Machine-learning estimates, not calculations

- Pm-3m ScAl3(100) on P63/mmc MnTe(10-10): estimated r²SCAN+rVV10 (remark: this method failed a lab check: work of separation) work of separation 0.9 J/m²
- P42/mnm GeO2(100) on P212121 BaGeO3(001): estimated r²SCAN+rVV10 work of separation 1 J/m²